Estimates for ideal, clean interfaces

According to ML-r2SCAN+rVV10, Ti$_3$Al(0001) grown on Hf$_2$N$_2$S(0001) (remark: this method failed a lab check: work of separation) has an interfacial work of separation of 3 J/m².

At the ML-r2SCAN+rVV10 level, DyH$_2$(111) grown on Fe$_3$Al$_2$Si$_4$(010) shows an interfacial work of separation of 2.1 J/m².

At the ML-r2SCAN+rVV10 level, Co$_2$AlSi$_2$(11$\bar{2}$0) grown on CaIr$_2$P$_2$(10$\bar{1}$0) (remark: this method failed a lab check: work of separation) shows an interfacial work of separation of 1.8 J/m².

According to ML-r2SCAN+rVV10, Cu$_3$Au(100) grown on RhSi(100) has an interfacial work of separation of 3.1 J/m².

According to ML-r2SCAN+rVV10, Sr$_2$Sn(001) grown on Cs$_2$HgO$_2$(001) has an interfacial work of separation of 0.6 J/m².

At the ML-r2SCAN+rVV10 level, AlInP$_2$(001) [zincblende (100)] grown on cubic SrZrO$_3$(110) shows an interfacial work of separation of 0.8 J/m².

According to ML-r2SCAN+rVV10, NbP(001) grown on β-W(100) has an interfacial work of separation of 4.8 J/m².

At the ML-r2SCAN+rVV10 level, P-3m1 Er2O2Se(0001) on P-3m1 BaMg2As2(0001) shows an interfacial work of separation of 1 J/m².

According to ML-r2SCAN+rVV10, RbTbSe$_2$(0001) grown on Na$_2$Se(111) has an interfacial work of separation of 0.5 J/m².

According to ML-r2SCAN+rVV10, Zr(0001) grown on RbAgO(110) (remark: this method failed a lab check: work of separation) has an interfacial work of separation of 3 J/m².

According to ML-r2SCAN+rVV10, ScAs(100) grown on cubic ZnS(110) (remark: this method failed a lab check: work of separation) has an interfacial work of separation of 0.4 J/m².

At the ML-r2SCAN+rVV10 level, InTaO$_4$(010) grown on TiCoSb(110) shows an interfacial work of separation of 1.6 J/m².

According to ML-r2SCAN+rVV10, Pd$_4$S(110) grown on NdZn(100) has an interfacial work of separation of 3.8 J/m².

According to ML-r2SCAN+rVV10, NdSe(100) grown on Rh$_2$S$_3$(010) (remark: this method failed a lab check: work of separation) has an interfacial work of separation of 1.9 J/m².

According to ML-r2SCAN+rVV10, Fm-3m ZrB12(111) on P63/mmc Ti2GaN(0001) has an interfacial work of separation of 8.4 J/m².

At the ML-r2SCAN+rVV10 level, Pm-3m SrMg(100) on Fm-3m Cu(111) shows an interfacial work of separation of 2.1 J/m².